# Learned estimates of DFT results for known or invented materials (not first-principles results)

Within ML-r2SCAN, W2Ba4Ge3C3 (space group No. 15) is found to have a plasma frequency of 1.95 eV. Within ML-r²SCAN+rVV10 with HSE06 band edges, cubic V3Si(100)/rhombohedral CsGeI3(11-20) (remark: this method failed a lab check) is found to have an electron barrier of 0.94 eV. Within ML-r²SCAN+rVV10 with HSE06 band edges, Nb(110) bonded to orthorhombic perovskite-structured LaGaO3(100) is found to have an electron barrier of 1.39 eV. the Al3Ga2CuY3(01-12) surface (space group No. 166) was studied in ML-RPBE, where its adsorption energy of C by RPBE equals 2.02 eV. Within ML-r²SCAN+rVV10 with HSE06 band edges, Au(111) on Sc2O3(110) (bixbyite structure) is found to have an electron barrier of 3.21 eV. Within ML-r²SCAN+rVV10, R-3c Ti2O3(01-12) on Pnma LaLuO3(001) (remark: this method failed a lab check) is found to have a work of separation of 2.07 J/m². Within ML-r2SCAN, ZrNi2Ga on AlGaN2(0001) is found to have an interface energy of 0.86 J/m². Al10Sb3Te8Se3 (space group No. 7) was studied in ML-r²SCAN+rVV10, where its shear modulus equals 17.0 GPa. Within ML-r2SCAN, CoAs3 (space group Im-3) is found to have a shear modulus of 95 GPa. Co0.62Fe0.29Sr0.09 metallic glass was studied in ML-r2SCAN (remark: a learned potential made the glass), where its formation energy equals 0.12 eV/atom. CuZn(110) bonded to In2O3(0001) (corundum type) was studied in ML-r²SCAN+rVV10 (remark: this method failed a lab check), where its work of separation equals 1.35 J/m². Within ML-r2SCAN, CuScOTe (space group No. 129) is found to have a hole mass of 0.46 m_e. a-In0.05Ge0.47Te0.48 was studied in ML-r²SCAN+rVV10 (remark: a learned potential made the glass), where its Young's modulus equals 31.5 GPa. Within ML-r²SCAN+rVV10 with HSE06 band edges, Fm-3m LaMg3(100) on R-3m KLaS2(0001) (remark: this method failed a lab check) is found to have an electron barrier of 1.44 eV. a-La0.62Si0.38O1.69 was studied in ML-r2SCAN (remark: a learned potential made the glass), where its predicted gap with tail states equals 4.40 eV. Within ML-HSE06, SbYGeS (space group No. 111) is found to have a predicted band gap of 0.00 eV.